Machine-learning estimates, not calculations

{"formula": "β-Ga2O3", "case": "W_Ga substitutional defect as a nearest neighbour of O on the Ga sublattice", "xc": "estimated HSE06", "complex binding energy, O_Ga(-1) + W_Ga(0) → O_Ga–W_Ga(-1) [eV]": 1.59}
{"formula": "Si-I", "case": "K-on-Si substitution and a single Cl interstitial side by side", "xc": "surrogate HSE06", "charge-neutral pair binding energy [eV]": 1.93}
{"formula": "4H-SiC", "case": "Mg atom occupying a Si site next to a N atom at an interstitial site", "xc": "surrogate HSE06", "binding energy when E_F lies at mid-gap [eV]": 1.4}
{"formula": "bixbyite Y2O3", "case": "F-on-O substitution and the P-on-O substitution side by side", "xc": "ML-estimated HSE06", "binding energy (positive if they attract) (F_O(+1) + P_O(+1) → F_O–P_O(+2)) [eV]": 0.09}
{"formula": "rock-salt MgO", "case": "nearest-neighbour pair of substitutional Li on the Mg site and Te substituting for O", "xc": "estimated HSE06", "binding energy in the neutral charge state [eV]": 2.51}
{"formula": "wurtzite ZnO", "case": "substitutional As on the Zn sublattice next to a Sc_Zn substitution", "xc": "surrogate HSE06", "binding energy (positive if they attract) (As_Zn(+2) + Sc_Zn(+1) → As_Zn–Sc_Zn(+3)) [eV]": -0.83}
{"formula": "zircon-type ZrSiO4", "case": "gallium at a silicon site paired with germanium substituting for silicon", "xc": "ML-estimated HSE06", "binding energy (attraction positive) for Ga_Si(-1) + Ge_Si(-2) → Ga_Si–Ge_Si(-3) [eV]": -0.43}
{"formula": "2H-AlN", "case": "nearest-neighbor pair of a N atom at an interstitial site and an extra, interstitial Cl atom", "xc": "ML-HSE06", "pair binding energy at total charge -4 [eV]": -0.12}
{"formula": "bulk hexagonal BN", "case": "Sc on the B site paired with a Li atom at an interstitial site", "xc": "estimated HSE06", "binding energy (attraction positive) for Sc_B(0) + Li_i(-1) → Sc_B–Li_i(-1) [eV]": 2.26}
{"formula": "cubic diamond (C)", "case": "Te replacing a C atom beside Pt in place of one C atom", "xc": "ML-estimated HSE06", "binding energy (positive if they attract) (between neutral defects) [eV]": 4.95}
{"formula": "zinc-blende BAs", "case": "Mg on B's site next to Te on As's site", "xc": "ML-estimated HSE06", "binding energy (positive if they attract) (Mg_B(-1) + Te_As(+1) → Mg_B–Te_As(0)) [eV]": 0.67}
{"formula": "bulk 2H-MoS2", "case": "nearest-neighbor pair of selenium replacing a sulfur atom and arsenic on the sulfur site", "xc": "ML-HSE06", "pair binding energy at total charge -1 [eV]": -0.07}
{"formula": "InGaZnO4", "sg": "P2/m", "case": "Cd_In-In_O pair, an ordered alloy", "xc": "estimated HSE06", "defect-pair binding energy for Cd_In(-1) + In_O(0) → Cd_In–In_O(-1) [eV]": 0.48}
{"formula": "α-Al2O3", "case": "Sn on Al's site next to interstitial Na", "xc": "ML-HSE06", "E_B (neutral) [eV]": 3.15}
{"formula": "3C-GaP", "case": "substitutional lanthanum on the gallium sublattice paired with substitutional magnesium on the gallium sublattice", "xc": "ML-predicted HSE06", "binding energy (positive if they attract) (La_Ga(0) + Mg_Ga(-1) → La_Ga–Mg_Ga(-1)) [eV]": 0.02}
{"formula": "bulk 2H-WSe2", "case": "strontium in place of one tungsten atom next to an oxygen atom at an interstitial site", "xc": "estimated HSE06", "association energy for Sr_W(+1) + O_i(0) → Sr_W–O_i(+1) [eV]": 0.95}
{"formula": "rhombohedral LaAlO3", "sg": "R-3c", "case": "Hf at a La site paired with W on the La site", "xc": "estimated HSE06", "charge-conserving binding energy for Hf_La(+1) + W_La(+3) → Hf_La–W_La(+4) [eV]": 0.06}
{"formula": "zinc-blende CdTe", "case": "Si_Cd substitution beside arsenic replacing a tellurium atom", "xc": "estimated HSE06", "binding energy (positive if they attract) (As_Te(-1) + Si_Cd(+2) → As_Te–Si_Cd(+1)) [eV]": 0.96}
{"formula": "monoclinic HfO2", "case": "nearest-neighbour configuration of K on the Hf sublattice and interstitial Hf", "xc": "ML-predicted HSE06", "complex binding energy for total charge -2 [eV]": 1.49}
{"formula": "hafnon, HfSiO4", "case": "carbon atom occupying an oxygen site paired with titanium substituting for silicon", "xc": "surrogate HSE06", "binding energy (positive if they attract) (between neutral defects) [eV]": 0.67}
{"formula": "wurtzite GaN", "case": "complex of chlorine in place of one nitrogen atom and a Mn_Ga substitution", "xc": "estimated HSE06", "complex binding energy with E_F at mid-gap [eV]": 1.49}
{"formula": "hexagonal La2O3", "case": "Y on La's site next to interstitial Ni", "xc": "surrogate HSE06", "energy gain upon Y_La(0) + Ni_i(+3) → Y_La–Ni_i(+3) [eV]": 0.32}
{"formula": "zinc-blende SiGe", "case": "nickel interstitial beside fluorine substituting for germanium, an ordered alloy", "xc": "ML-estimated HSE06", "binding energy (positive if they attract) (Fermi level at the conduction band's bottom) [eV]": 1.16}
{"formula": "HfZrO4", "sg": "Pc", "case": "one Se atom in place of a host O atom directly beside the As-on-O substitution, an ordered alloy", "xc": "estimated HSE06", "Fermi-level-dependent binding energy at the conduction band's bottom [eV]": 0.51}
{"formula": "c-In2O3", "case": "Ga on the O sublattice immediately neighbouring substitutional W on the In site", "xc": "surrogate HSE06", "pair binding energy for a Fermi level at the host's own trapped hole's level [eV]": -3.27}
{"formula": "zinc-blende InP", "sg": "F-43m", "case": "Ga on In's site next to Ga on P's site", "xc": "surrogate HSE06", "pair binding energy for a Fermi level at mid-gap [eV]": 0.43}
{"formula": "beta-Si3N4", "case": "P occupying one Si site in the first coordination shell of the I-on-N substitution", "xc": "ML-estimated HSE06", "binding energy in the neutral charge state [eV]": 3.18}
{"formula": "zinc-blende GaSb", "sg": "F-43m", "case": "Hf_Ga-N_i pair", "xc": "estimated HSE06", "equilibrium binding energy at the conduction band's bottom [eV]": 0.71}
{"formula": "baddeleyite (ZrO2)", "case": "tungsten in place of one zirconium atom next to a copper interstitial", "xc": "ML-estimated HSE06", "binding energy (positive if they attract) (W_Zr(+2) + Cu_i(+2) → W_Zr–Cu_i(+4)) [eV]": -0.53}
{"formula": "alpha-quartz SiO2", "case": "Fe at a site normally held by Si immediately neighbouring a single B atom replacing Si", "xc": "ML-predicted HSE06", "binding energy (positive if they attract) (Fermi level at mid-gap) [eV]": -0.82}
{"formula": "anatase TiO2", "case": "complex of Be substituting for Ti and a Ga atom occupying an O site", "xc": "ML-HSE06", "pair binding energy (Be_Ti(-2) + Ga_O(-1) → Be_Ti–Ga_O(-3)) [eV]": 0.54}
{"formula": "Si2N2O", "sg": "Cmc21", "case": "1NN complex of the Mg_Si substitutional defect with P substituting for Si", "xc": "ML-estimated HSE06", "pair binding energy (Mg_Si(-1) + P_Si(+1) → Mg_Si–P_Si(0)) [eV]": 1.38}